Read every value below as a machine-learned estimate of what the stated method would give, not as a calculation or measurement. Some random noise has been added.

With exchange and correlation described by ML-predicted r²SCAN, the work of separation (relaxed separated slabs minus the joined interface, per unit area, with the impurity on its preferred side) for the TiN(001)-on-molybdenum disilicide-structured MoSi2(001) interface carrying 14.7 atoms of fluorine per square nanometre (remark: not checked against measurements) is 0.7 J/m².
For the impurity-modified work of separation for TiN(001)/fluorite-structured CaF2(110) with an amount of hydrogen equivalent to 0.61 ML between film and substrate (remark: this method failed a lab check: a work of adhesion's change between two substrates), the ML-predicted r2SCAN+rVV10 value is 0.4 J/m².
The ML-predicted r2SCAN+rVV10 prediction for the relaxed interfacial work of separation of Mo(110) on Co-terminated FeSi-structured CoSi(111) with chlorine at 0.57 monolayer coverage between them (remark: this method has passed no lab check, and failed one on pairs that react) is 0.7 J/m².
Entry for Cu(111) on C40-structured TaSi2(0001) with fluorine at 0.85 monolayer coverage between them (remark: not checked against measurements): ML-predicted r²SCAN relaxed interfacial work of separation = 0.8 J/m².
The entry for an interface holding 6.7e14 chlorine atoms per square centimetre between RuAl(110) and rutile-structured IrO2(110) (remark: not checked against measurements) records the ML-predicted r²SCAN film-substrate work of separation (including relaxation, with the impurity remaining on the surface where it is more stable) as 0.3 J/m².
In the ML-predicted r2SCAN+rVV10 description of the interface between Cu(111) and HfO2(-111) (baddeleyite type) containing 8.0 carbon atoms per square nanometre (remark: this method failed a lab check: a work of adhesion's change between two substrates), the relaxed interfacial work of separation is about 0.90 J/m².
With ML-predicted r2SCAN+rVV10, the relaxed work of separation (cost per unit area of detaching the film, with the impurity on the more favourable face) for CuAu(101) on rock salt-structured NaF(001) with hydrogen impurities at 6.4e14 cm⁻² where the two meet (remark: this method failed a lab check: a work of adhesion's change between two substrates) is about 0.5 J/m².
Our ML-predicted r²SCAN estimate of the film-substrate work of separation (including relaxation, with the impurity remaining on the surface where it is more stable) for Ir(111) deposited over an amount of chlorine equivalent to 0.57 ML on rock salt-structured VN(001) (remark: not checked against measurements) is about 0.9 J/m².
